| formula | symmetry | method | volume [Å³ per atom] |
|---|---|---|---|
| intermetallic Sc3Au4 | I4/mmm, no. 139 | ML-r²SCAN | 19 |
| Mg3N2 | I4/m | ML-r²SCAN | 13 |
| Al8O15H6 | C2, no. 5 | ML-HSE06+D3 | 7.8 |
| NdFe(CO3)(SeO3) | P31c | ML-r2SCAN+U+rVV10 | 13 |
| intermetallic Hf3Al2Zn | P63/mmc, no. 194 | ML-r²SCAN | 19 |
| Cu12In2Cd2Y3Li9 | P-31m, no. 162 | ML-r2SCAN+rVV10 | 16 |
| Al3Ga | P-3 | ML-r²SCAN | 17 |
| Pt11P6 | Imm2 | ML-r²SCAN | 16 |